Al2 N1 Sn3(221) surface (space group No. 213) by ML-DFT (r2SCAN) => workfunction 4.19 eV
Cr3 Se2 Te1(11-20) surface (space group No. 194) by ML-DFT (r2SCAN) => surface energy σ 0.59 J/m²
B5Co3O12 (space group Cm) by ML-hybrid DFT (HSE06) => ΔE<sub>f</sub> -1.95 eV/atom
amorphous Si62Ge19La11Zr8 oxide by ML-r2SCAN+rVV10 (remark: a learned potential made the glass) => elastic modulus 63 GPa